hexagonal ordered Sr0.25Ca0.75Se (space group P6_3/mmc) by ML-r²SCAN+rVV10 => estimated band gap 2.4 eV
triclinic La13Zn6Si4 (space group P1), V_Zn migration, path: the easiest by ML-r²SCAN on a learned potential's paths => migration barrier 1.1 eV
tetragonal ZrSiTe(001) surface (space group P4/nmm) by ML-DFT-r2SCAN => surface energy 0.1 J/m2
Nb(110) on SnO2-ended BaSnO3(001) (cubic perovskite structure) by ML-r²SCAN+rVV10 (remark: this method failed a lab check) => work of separation 3.1 J/m²